Estimates for ideal, clean interfaces

With estimated r2SCAN+rVV10, we obtain for Pd(001) on Al-ended Nb2AlC(0001) (211 MAX structure) (remark: this method has passed no lab check, and failed one on pairs that react) a work of separation of 5.24 J/m².

Calculations on MgAu(100) deposited on TiN(100) with estimated r2SCAN+rVV10 yield a work of separation of 1.38 J/m².

With estimated r2SCAN+rVV10, we obtain for I4/mcm V5Si3(101) on P63/m Nb3S4(10-10) a work of separation of 2.58 J/m².

With estimated r2SCAN+rVV10, we obtain for Co2B(211) deposited on DyH2(111) a work of separation of 2.65 J/m².

Calculations on Pd4S(110) deposited on FeNi(101) with estimated r2SCAN+rVV10 yield a work of separation of 3.51 J/m².

Calculations on Ir(111) deposited on ZrIr3(111) with estimated r2SCAN+rVV10 yield a work of separation of 5.89 J/m².

With estimated r2SCAN+rVV10, we obtain for ZrPtGe(100) deposited on CrB4(101) a work of separation of 4.13 J/m².

Calculations on Sn(110) deposited on OsSb2(010) with estimated r2SCAN+rVV10 (remark: this method failed a lab check: work of separation) yield a work of separation of 1.53 J/m².